Surrogate-model predictions

| Crystal | System | Method | Result |
|---|---|---|---|
| alpha-quartz SiO2 | interstitial Cr atom adjacent to an interstitial vanadium atom | estimated HSE06 | binding energy (positive if they attract) (between neutral defects) 1.27 eV |
| ZrO2 | mobile interstitial In, q = +3, tetragonal | ML-r2SCAN | energy barrier for diffusion (excluding formation) 2.11 eV |